Learned estimates of DFT results for materials that may not exist (not calculations):

Calculations on triclinic HfMnZn₄Cu₃Pd₅ (P1, No. 1) with ML-r²SCAN yield a plasma frequency ωp of 3.65 eV.